Within ML-GW (G0W0 from r2SCAN), Cu2Ga2Se3O (space group C2, no. 5) is found to have an estimated least direct gap of 0.91 eV.

Within ML-r2SCAN+rVV10, Ba3CdZrS6 (space group R-3c) is found to have an estimated least direct gap of 2.18 eV.

Within ML-r2SCAN, MgBeTe2S (space group P1, no. 1) is found to have an estimated least direct gap of 1.26 eV.

La6N3Te4Br (space group Pnma) was studied in ML-r2SCAN, where its estimated least direct gap equals 1.18 eV.

Within ML-HSE06, K4Nd3CrO12 (space group R3, no. 146) (remark: 4f levels left out) is found to have an estimated least direct gap of 1.55 eV.

Tl4NpO5 (space group I4/m, no. 87) was studied in ML-HSE06, where its estimated least direct gap equals 2.54 eV.

K3NbO4 (space group P2/c) was studied in ML-HSE06, where its estimated least direct gap equals 5.32 eV.

Within ML-HSE06, USnCl6 (space group C2/m, no. 12) is found to have an estimated least direct gap of 2.78 eV.

Within ML-HSE06, Ca12H17ClO3 (space group P41) is found to have an estimated least direct gap of 4.65 eV.

Within ML-r2SCAN+U, MnSc3O8 (space group P6_3mc, no. 186) is found to have an estimated least direct gap of 0.81 eV.

LiMgAsO4 (space group Pnma) was studied in ML-HSE06, where its estimated least direct gap equals 5.83 eV.

CaAlCdF7 (space group I4mm) was studied in ML-r2SCAN, where its estimated least direct gap equals 5.82 eV.

RbCd4BiAs4 (space group P2/m, no. 10) was studied in ML-r2SCAN+rVV10, where its estimated least direct gap equals 0.36 eV.

Within ML-HSE06, PrCa2AgF8 (space group P1, no. 1) (remark: 4f levels left out) is found to have an estimated least direct gap of 5.29 eV.

Ca3Cd2O7 (space group Cmc2_1, no. 36) was studied in ML-r2SCANh, where its estimated least direct gap equals 2.66 eV.

Within ML-r2SCANh, Ca15Zn4CdO20 (space group P1, no. 1) is found to have an estimated least direct gap of 4.08 eV.

Cs2GeAs2 (space group Ibam) was studied in ML-r2SCANh, where its estimated least direct gap equals 1.92 eV.

SrNi2BrNCl2 (space group P-1, no. 2) was studied in ML-r2SCAN+rVV10, where its estimated least direct gap equals 1.20 eV.

NiH24C22Br2O8 (space group P2_12_12, no. 18) was studied in ML-r2SCAN+rVV10, where its estimated least direct gap equals 2.26 eV.

Within ML-r2SCAN+rVV10, Tl2SeS3 (space group Pnma) is found to have an estimated least direct gap of 1.29 eV.

Within ML-r2SCAN+rVV10, C9H15CoGaO7Pa2 (space group Cc, no. 9) is found to have an estimated least direct gap of 1.65 eV.

Within ML-r2SCAN+rVV10, C10H16S4O5 (space group C2/c, no. 15) is found to have an estimated least direct gap of 3.55 eV.

Within ML-r2SCANh, Be3As2 (space group Ia-3) is found to have an estimated least direct gap of 1.53 eV.

Rb2LiBS3 (space group C2, no. 5) was studied in ML-HSE06, where its estimated least direct gap equals 4.06 eV.